Machine-learning estimates, not calculations

formula & theory & remark & work of separation [J/m²] \\
\hline
P6/mmm ThNi2(0001) on Fm-3m Au(110) & ML-estimated r2SCAN+rVV10 & - & 3.32 \\
Cmc21 WP2(010) on P63/mmc Mo2GaC(0001) & ML-estimated r2SCAN+rVV10 & - & 3.56 \\
Fm-3m TaN(100) on P4/nmm ZrSiS(001) & ML-estimated r2SCAN+rVV10 & - & 1.53 \\
Pm-3m VTc(100) on Fm-3m VN(100) & ML-estimated r2SCAN+rVV10 & - & 5.7 \\
P63/mmc WSe2(0001) on P-3m1 Mg3Nb6O11(0001) & ML-estimated r2SCAN+rVV10 & - & 0.84 \\
Pm-3m HoHg(110) on C2/c Ba2ZnO3(001) & ML-estimated r2SCAN+rVV10 & this method failed a lab check: work of separation & 1.66 \\
I4/mmm SrGa4(101) on P-6m2 MoC(10-10) & ML-estimated r2SCAN+rVV10 & - & 2.7 \\
Cmcm VB(010) on P4mm BaTiO3(210) & ML-estimated r2SCAN+rVV10 & this method failed a lab check: work of separation & 2.66 \\
Fm-3m ZrB12(110) on Fd-3m MgSc2S4(110) & ML-estimated r2SCAN+rVV10 & this method failed a lab check: work of separation & 1.68 \\
Fm-3m Pd(111) on Pnma Pd3B(110) & ML-estimated r2SCAN+rVV10 & - & 3.67 \\
P6/mmm LaGa2(0001) on R-3 SbI3(0001) & ML-estimated r2SCAN+rVV10 & this method failed a lab check: work of separation & 2.23 \\
Pm-3m ScAl3(100) on Fm-3m NbC(100) & ML-estimated r2SCAN+rVV10 & - & 1.91 \\
I41md NbP(101) on P31c Ge3N4(10-10) & ML-estimated r2SCAN+rVV10 & this method failed a lab check: work of separation & 2.09 \\
La(001) on top of PdCoO2(01−11) (delafossite structure) & ML-estimated r2SCAN+rVV10 & this method has passed no lab check, and failed one on pairs that react & 3.9 \\
R-3m HgIn(01-12) on P4/mmm FePt(101) & ML-estimated r2SCAN+rVV10 & - & 2.17 \\
Pb(111) on top of SiO2(101) (α-cristobalite structure) & ML-estimated r2SCAN+rVV10 & this method failed a lab check: a work of adhesion's change between two substrates & 0.21 \\
Fm-3m Na2S(111) on P63/mmc Sc2O2S(0001) & ML-estimated r2SCAN+rVV10 & - & 0.32 \\
P-3m1 PtSe2(0001) on Pm-3n V3Si(100) & ML-estimated r2SCAN+rVV10 & - & 2.45 \\
Pnma ZrPtGe(100) on Im-3m V(100) & ML-estimated r2SCAN+rVV10 & - & 3.82 \\
Fd-3m PrPt2(110) on P4/mmm TiAl(001) & ML-estimated r2SCAN+rVV10 & - & 4.27 \\
Pnma Nb2C(011) on I41/amd Sn(110) & ML-estimated r2SCAN+rVV10 & - & 2.33 \\
Pa-3 PdSb2(100) on I4/mmm Na4OI2(001) & ML-estimated r2SCAN+rVV10 & this method failed a lab check: work of separation & 0.29 \\
R32 Ni3Se2(01-12) on Pnma SrNbO3(100) & ML-estimated r2SCAN+rVV10 & - & 2.05 \\
Pnma IrSi(101) on I4/mmm In(110) & ML-estimated r2SCAN+rVV10 & - & 2.04 \\